Q: What does ML-HSE06 + spin-orbit coupling give for Si0.8125Ge0.1875/Zn0.75Mg0.25S0.25Se0.75 on GaAs(001) (remark: this method failed a lab check)?
A: The barrier height for electrons going from Si₀.₈₁₂₅Ge₀.₁₈₇₅ to Zn₀.₇₅Mg₀.₂₅S₀.₂₅Se₀.₇₅ is 0.48 eV.

Task: estimate the ML-DFT (r2SCAN) result for a neutral missing oxygen atom in Ba₃CaO₉Ru₂ in C2/c, no. 15 (O-rich limit).
Answer: formation energy 3.63 eV

Q: What does ML-r2SCAN+rVV10 give for a (010) slab of orthorhombic dicalcium germanide?
A: The specific surface energy is 0.93 J m-2.

Task: estimate the ML-r2SCAN+rVV10 result for bilayer ThNI (remark: this method failed a lab check).
Answer: work of adhesion (W_ad) 0.277 J m-2

Task: estimate the ML-r2SCAN with HSE06 band edges result for N on Se's site in TlPt2Se3 in P-3m1 (remark: further charges may be stable).
Answer: acceptor ionization energy (0/1−) 0.62 eV

Q: What does ML-BEEF-vdW, on RPBE's structures give for a (001) slab of GaNPdSr₂ in P2₁/m, no. 11?
A: The adsorption energy ΔE_H calculated with the BEEF-vdW functional is -0.42 eV.

Q: What does ML-hybrid DFT (HSE06) give for Ga on In's site in In8As7P in F-43m (remark: further charges may be stable)?
A: The (1+/0) thermodynamic transition level above the valence band edge is 0.01 eV.

Q: What does ML-r2SCAN+rVV10 give for As₃Ba₂Ta in Cmcm, no. 63?
A: The shear elastic modulus is 24.8 GPa.

Task: estimate the ML-r2SCAN+rVV10 result for Bi₂Pb₂SSe₄ in P-3m1, no. 164.
Answer: isotopically pure average lattice thermal conductivity at 300 K (r2SCAN, BTE) 1.20 W/mK

Task: estimate the ML-DFT (r2SCAN) result for ScSnZr in Cmmm, no. 65.
Answer: estimated E_gap 0.00 eV

Task: estimate the ML-DFT (r2SCAN) result for crystalline HfLaN2 on amorphous HfO2 with 4.5 O/nm² between them (remark: a learned potential made the glass).
Answer: unrelaxed work of separation 4.37 J m-2

Task: estimate the ML-DFT (r2SCAN) result for a neutral missing zinc atom in CuMg₂Zn₃ in R-3m, no. 166 (Zn-rich limit).
Answer: formation energy 1.08 eV